ML-r2SCAN+rVV10 with HSE06 band edges predicts that P63/mmc Ti2AlN(0001) on P21/c ZrO2(11-1) (remark: this method failed a lab check) has a Schottky barrier height for electrons of 0.79 eV.
ML-r2SCAN+rVV10 with HSE06 band edges gives P63/mmc Co(10-10) on C2/m AlNbO4(20-1), fit 4 (remark: this method failed a lab check) a Schottky barrier height for electrons of 1.80 eV.